Neural-network predictions (not first-principles results):

[ML-r2SCAN+rVV10] triclinic C₂₈H₁₆Br₄N₄ in P1̄, #2, (102̄)-oriented surface: estimated surface band gap = 2.9 eV
[ML-DFT-r2SCAN] triclinic Ag₃Sr₄RbTe₄F₄ in P1̄, #2, (011̄)-oriented surface: estimated surface band gap = 1.6 eV
[ML-r2SCAN+rVV10] monoclinic SbS₄ in C2/c, #15, (001)-oriented surface: estimated surface band gap = 1.4 eV
[ML-r2SCAN+rVV10] orthorhombic AlP₂ in Pnma, #62, (001)-oriented surface: estimated surface band gap = 0.9 eV
[ML-DFT-r2SCAN] rhombohedral NbLiF₆ in R3̄, #148, (101̄4)-oriented surface: estimated surface band gap = 5.6 eV
[ML-DFT-r2SCAN] triclinic Mo₄Tl₂S₁₅ in P1̄, #2, (11̄0)-oriented surface: estimated surface band gap = 1.5 eV
[ML-r2SCAN+rVV10] rhombohedral Ta₂Te₂O₁₁ in R3̄m, #166, (101̄4)-oriented surface: estimated surface band gap = 1.7 eV
[ML-r2SCAN+rVV10] K2RbInSb2 in Cmce, (010) surface: estimated surface band gap = 1.0 eV